crystal	space group	case	method	result
SbSnSe$_2$Br	Pnma	-	ML-r2SCAN+rVV10	G 13 GPa
Rb6Te2SeS6	Cmc21	Se and S on each other's sites, charge: 0	ML-r2SCAN+rVV10	antisite pair formation energy (nearby sites) 0.2 eV